Properties predicted by machine learning for materials that may not exist (not first-principles results)

When the (100) surface of CdGeS2 in Pna21 is calculated with ML-r²SCAN, the ionization potential is 5.5 eV.
When the GaSb/In0.125Al0.375Ga0.5As heterojunction grown on InP(001) is calculated with ML-HSE06 with spin–orbit coupling (remark: this method failed a lab check), the E_c(second layer) - E_c(first layer) is -0.4 eV.
When K3CuO2F2 in Immm, orthorhombic is calculated with ML-r2SCAN+rVV10, the predicted E_gap is 1.3 eV.
When amorphous Ti1O1.71N0.19 on InAs is calculated with ML-r2SCAN with hybrid band edges (remark: a learned potential made the glass; this method failed a lab check), the ΔE_c (insulator relative to the semiconductor) is 1.8 eV.
When Ga4Te5S in Pmm2, orthorhombic is calculated with ML-HSE06, the predicted E_gap is 1.2 eV.
When Hf2Pd on InP(001) is calculated with ML-r2SCAN with HSE06 band edges (remark: this method failed a lab check), the n-type barrier height is 0.3 eV.
When CuAu(101) on top of orthorhombic perovskite-type YAlO3(001) is calculated with ML-r2SCAN+rVV10 (remark: this method failed a lab check), the interfacial cleavage energy is 1.1 J m-2.
We ran ML-r²SCAN on Pt3Au2Zn in Cmmm, orthorhombic and found that its plasma frequency ω_p is 6.3 eV.
We ran ML-r2SCAN+rVV10 on the ZrSiS/single-layer WSSe (S side down) junction and found that its rigid work of separation is 0.3 J m-2.
When In0.875Ga0.125As/AlAs on InAs(001) is calculated with ML-HSE06 with spin–orbit coupling (remark: this method failed a lab check), the E_v(first layer) - E_v(second layer) is 0.2 eV.
We ran ML-r2SCAN+rVV10 on Ni3SnBi2 in P6/mmm, hexagonal and found that its predicted E_gap is 0.0 eV.
We ran ML-r2SCAN+rVV10 on a film of HgIn(01-12) (R-3m) on YZn(111) (Pm-3m) (remark: this method failed a lab check) and found that its work of separation (WoS) is 2.4 J m-2.